Machine-learning estimates, not calculations

| Compound | Case | Functional | Remark | Charge-state transition level (0/−) referenced to the VBM [eV] |
|---|---|---|---|---|
| monoclinic hafnium(IV) oxide | nickel–silicon complex (Ni_{Hf}–Si_{Hf}) | surrogate hybrid DFT (HSE06) | shallow levels aren't counted | 1.63 |